Estimates, from a fitted model

# ML-estimated volume per atom [Å³]
KSb2Cl7 29.2
Sr2YCo3O8 [P4/mmm] 11.70
NaEuS2O8 12.53
BiH3OCl 14.97
Rb4Ge5O12 16.70
Rb2GaH2C5N6O2 15.86
Ni2YGe 15.84
AgAl2S4 [#126] 21.7
BaMn2H2O9 13.02
Sr2Fe2Se2OF2 17.34
Ba(AuGe)2 22.2
EuSn2P2 25.0
Cs4Hf3S14 28.7
NaTe2NO4F2 15.06
Gd10RuSn0.25Al2.75 27.8
GeP4C4 18.42